Approximate values from a learned model for known or invented materials (not simulated directly)

According to ML-DFT (r2SCAN), Hf2ZrO (Cc) has an intrinsic resistivity at 300 K of 54 μΩ·cm.